## AlOsRe in Fmmm
ML-DFT-PBEsol results
bulk modulus: 284 GPa